Machine-learning estimates, not calculations

F-43m ScPtSb(110) on Pm-3m LaAlO3(110) by ML-r²SCAN+rVV10 => ideal work of separation (W_sep) 1.6 J m-2
MgAl2C2 (0001) (P-3m1) on CeO2 (111) (Fm-3m) by ML-r²SCAN+rVV10 => ideal work of separation (W_sep) 1.5 J m-2
delafossite-type PtCoO2 (11−20) covered by Ce (001) by ML-r²SCAN+rVV10 (remark: this method has passed no lab check, and failed one on pairs that react) => separation work 4.6 J m-2
wolframite-type MgWO4 (−111) covered by Ru (0001) by ML-r²SCAN+rVV10 (remark: this method failed a lab check: a work of adhesion's change between two substrates) => separation work 1.3 J m-2
Sr2Ru3O10 (100) (C2/m) on Ta (110) (Im-3m) by ML-r²SCAN+rVV10 => ideal work of separation (W_sep) 4.1 J m-2
C-terminated antiperovskite-type Ti3AlC (111) covered by Mg (0001) by ML-r²SCAN+rVV10 (remark: this method has passed no lab check, and failed one on pairs that react) => separation work 2.5 J m-2
ScSi (001) (Cmcm) on PrPt2 (111) (Fd-3m) by ML-r²SCAN+rVV10 => ideal work of separation (W_sep) 2.8 J m-2
Fm-3m RbI(100) on R-3m CaCN2(01-12) by ML-r²SCAN+rVV10 => ideal work of separation (W_sep) 0.3 J m-2
Cd (0001) (P63/mmc) on YB6 (111) (Pm-3m) by ML-r²SCAN+rVV10 => ideal work of separation (W_sep) 0.9 J m-2
P213 RuSi(100) on P21/c NdPO4(010) by ML-r²SCAN+rVV10 => ideal work of separation (W_sep) 0.7 J m-2
NiB (110) (Cmcm) on Pd4Se (100) (P-421c) by ML-r²SCAN+rVV10 => ideal work of separation (W_sep) 3.6 J m-2
ScAs (100) (Fm-3m) on Al (111) (Fm-3m) by ML-r²SCAN+rVV10 => ideal work of separation (W_sep) 1.1 J m-2
NbC (100) (Fm-3m) on In (001) (I4/mmm) by ML-r²SCAN+rVV10 => ideal work of separation (W_sep) 1.4 J m-2
Cu2SiSe3 (010) (Cc) on Si3Ge (112) (P-4m2) [diamond structure (110)] by ML-r²SCAN+rVV10 => ideal work of separation (W_sep) 2 J m-2
RuAl (100) (Pm-3m) on Pr2O2Te (103) (I4/mmm) by ML-r²SCAN+rVV10 (remark: this method failed a lab check: work of separation) => ideal work of separation (W_sep) 2.6 J m-2
lithiophosphate-type Li3PO4 (010) covered by Rh (001) by ML-r²SCAN+rVV10 (remark: this method failed a lab check: a work of adhesion's change between two substrates) => separation work 0.8 J m-2